MgSeO4 (magnesium selenate) (I4_1/amd, #141) by ML-r²SCAN -> band gap pressure coefficient 36 meV/GPa
Ga2In2Cs6Te8Se3 (C2, #5) by ML-r2SCAN+rVV10 -> band gap pressure coefficient -38 meV/GPa
SrPF7 (P-1, #2) by ML-r²SCAN -> band gap pressure coefficient 69 meV/GPa
Be2K2O3 (I2_13, #199) by ML-r²SCAN -> band gap pressure coefficient 103 meV/GPa
Sn3In6Cs3ClO16 (P2_1, #4) by ML-r²SCAN -> band gap pressure coefficient 57 meV/GPa
ZnSr2As2 (Ibam, #72) by ML-r2SCAN+rVV10 -> band gap pressure coefficient -23 meV/GPa
Zn4Ho8Ba5O21 (I4/m, #87) by ML-r²SCAN (remark: 4f levels left out) -> band gap pressure coefficient 0 meV/GPa